Output of a DFT surrogate for known or invented materials (not simulated directly):

Crystal & Theory & γ$_{int}$ [J/m^2] \\
\hline
Hf$_2$Si–β-Ga$_2$O$_3$(001) interface & ML-r2SCAN & -2.60 \\
Pt5Ga3 on 4H-SiC(000-1) & ML-r2SCAN & 0.75 \\